{"compound": "amorphous Al63La26P11", "method": "ML-r²SCAN", "remark": "a learned potential made the glass", "ρ [g/cc]": 4.4}
{"compound": "amorphous Si51Y23B15La11 oxynitride with 34% N", "method": "ML-r2SCAN+rVV10", "remark": "a learned potential made the glass", "ρ [g/cc]": 3.8}
{"compound": "(HfO2)0.56(ZrO2)0.23(MgO)0.21 glass", "method": "ML-r2SCAN+rVV10", "remark": "a learned potential made the glass", "ρ [g/cc]": 7.6}
{"compound": "Ge55Te38Se7 glass (at.%)", "method": "ML-r2SCAN+rVV10", "remark": "a learned potential made the glass", "ρ [g/cc]": 5.4}
{"compound": "Ag8S92 glass (at.%)", "method": "ML-r2SCAN+rVV10", "remark": "a learned potential made the glass", "ρ [g/cc]": 2.6}
{"compound": "(GeO2)0.487(ZnO)0.477(Nb2O5)0.036 glass", "method": "ML-r2SCAN+rVV10", "remark": "a learned potential made the glass", "ρ [g/cc]": 4.9}
{"compound": "(Ga2O3)0.347(In2O3)0.266(SnO2)0.258(GeO2)0.129 glass", "method": "ML-r2SCAN+rVV10", "remark": "a learned potential made the glass", "ρ [g/cc]": 6.0}
{"compound": "(MgO)0.53(HfO2)0.47 glass", "method": "ML-r2SCAN+rVV10", "remark": "a learned potential made the glass", "ρ [g/cc]": 6.8}
{"compound": "(BaO)0.675(Al2O3)0.325 glass", "method": "ML-r2SCAN+rVV10", "remark": "a learned potential made the glass", "ρ [g/cc]": 4.5}
{"compound": "Ge13Se65S22 glass (at.%)", "method": "ML-r2SCAN+rVV10", "remark": "a learned potential made the glass", "ρ [g/cc]": 3.7}
{"compound": "glassy Cu60Ni22Si18 (at.%)", "method": "ML-r²SCAN", "remark": "a learned potential made the glass", "ρ [g/cc]": 8.1}
{"compound": "(Ta2O5)0.681(ZrO2)0.319 glass", "method": "ML-r2SCAN+rVV10", "remark": "a learned potential made the glass", "ρ [g/cc]": 7.2}